Surrogate-model predictions

## film of α-Ta(110) on orthorhombic copper germanide (100)
ML-r2SCAN+rVV10 results
separation work: 3.75 J m-2

## Pm-3m NbIr3(110) on Fm-3m Au(110)
ML-r2SCAN+rVV10 results
separation work: 3.5 J m-2

## interface between platinum(111) and N-ended tungsten carbide-structured tantalum nitride (0001)
ML-r2SCAN+rVV10 results
remark: this method has passed no lab check, and failed one on pairs that react
ideal work of separation (W_sep): 2.45 J m-2

## film of tetragonal molybdenum disilicide (001) on tetragonal barium trisulfide (001)
ML-r2SCAN+rVV10 results
remark: this method failed a lab check: work of separation
separation work: 1.32 J m-2

## Cmcm YSi(001) on P63/mmc ScTe(10-10)
ML-r2SCAN+rVV10 results
separation work: 0.73 J m-2

## film of tetragonal titanium hydride (101) on tetragonal bismuth oxybromide (001)
ML-r2SCAN+rVV10 results
remark: this method failed a lab check: work of separation
separation work: 0.35 J m-2

## film of hexagonal beryllium oxide (10-10) on rhombohedral RbTbSe2(10-14)
ML-r2SCAN+rVV10 results
separation work: 0.7 J m-2

## film of face-centered cubic nickel(110) on D022 NbGa3(112)
ML-r2SCAN+rVV10 results
separation work: 4.13 J m-2

## film of orthorhombic SrSn(010) on trigonal Ni2In3(0001)
ML-r2SCAN+rVV10 results
separation work: 1.1 J m-2

## film of hexagonal nickel antimonide (10-10) on L21 Co2MnGe(111)
ML-r2SCAN+rVV10 results
separation work: 2.94 J m-2

## Fm-3m GdSb(100) on Fm-3m Pd(100)
ML-r2SCAN+rVV10 results
separation work: 3.12 J m-2

## film of L12 ScRh3(110) on delafossite PtCoO2(0001)
ML-r2SCAN+rVV10 results
separation work: 5.2 J m-2

## film of cubic potassium selenide (111) on cubic lithium sulfide (111)
ML-r2SCAN+rVV10 results
separation work: 0.31 J m-2

## film of trigonal tellurium(10-10) on rhombohedral RbYS2(10-14)
ML-r2SCAN+rVV10 results
separation work: 0.35 J m-2

## Pm-3m FeRh(100) on Ia-3 Ho2O3(110)
ML-r2SCAN+rVV10 results
remark: this method failed a lab check: work of separation
separation work: 2.11 J m-2

## Fm-3m Ni(100) on Pa-3 MgTe2(100)
ML-r2SCAN+rVV10 results
remark: this method failed a lab check: work of separation
separation work: 1.77 J m-2

## film of L12 VRh3(110) on tetragonal zinc gallium selenide (100)
ML-r2SCAN+rVV10 results
remark: this method failed a lab check: work of separation
separation work: 2.02 J m-2

## interface between CuPd(110) and titanium monosilicide (210)
ML-r2SCAN+rVV10 results
remark: this method has passed no lab check, and failed one on pairs that react
ideal work of separation (W_sep): 3.69 J m-2

## I4/mmm Ba2ZrS4(001) on P212121 ZnO2H2(001)
ML-r2SCAN+rVV10 results
separation work: 1.28 J m-2

## interface between bismuth(0001) and molybdenum monocarbide (10−10)
ML-r2SCAN+rVV10 results
remark: this method has passed no lab check, and failed one on pairs that react
ideal work of separation (W_sep): 0.89 J m-2

## interface between lead(111) and titanium nitride (110)
ML-r2SCAN+rVV10 results
remark: this method has passed no lab check, and failed one on pairs that react
ideal work of separation (W_sep): 1.58 J m-2

## film of hexagonal vanadium aluminum carbide (10-10) on hexagonal dihafnium sulfide (0001)
ML-r2SCAN+rVV10 results
separation work: 2.91 J m-2

## I41/amd CaCrO4(100) on P63/mmc Li3P(0001)
ML-r2SCAN+rVV10 results
separation work: 0.73 J m-2

## film of MAX-phase Zr2InN(0001) on orthorhombic Ge2ON2(100)
ML-r2SCAN+rVV10 results
remark: this method failed a lab check: work of separation
separation work: 4.11 J m-2

## film of hexagonal Zr5Si3(10-11) on hexagonal NbAu2(10-10)
ML-r2SCAN+rVV10 results
separation work: 4.1 J m-2

## film of fcc gold(100) on half-Heusler TaRuSb(110)
ML-r2SCAN+rVV10 results
remark: this method failed a lab check: work of separation
separation work: 2.83 J m-2

## film of C15 LuIr2(111) on cubic HoTl(111)
ML-r2SCAN+rVV10 results
separation work: 4.07 J m-2

## Pbam Ru5Si3(110) on P63/m Si3N4(10-10)
ML-r2SCAN+rVV10 results
remark: this method failed a lab check: work of separation
separation work: 2.82 J m-2

## film of bcc sodium(111) on antifluorite potassium sulfide (111)
ML-r2SCAN+rVV10 results
remark: this method failed a lab check: work of separation
separation work: 0.3 J m-2

## film of cubic rubidium fluoride (100) on tetragonal copper(I) sulfide (101)
ML-r2SCAN+rVV10 results
separation work: 0.4 J m-2

## Im-3m Ta(110) on Fdd2 PtF4(010)
ML-r2SCAN+rVV10 results
remark: this method failed a lab check: work of separation
separation work: 6.17 J m-2

## film of fcc copper(100) on tetragonal praseodymium oxytelluride (103)
ML-r2SCAN+rVV10 results
remark: this method failed a lab check: work of separation
separation work: 1.31 J m-2